| compound | space group | functional | G [GPa] |
|---|---|---|---|
| K4Ca4Sn9Te19 | P-3 | ML-PBEsol | 11 |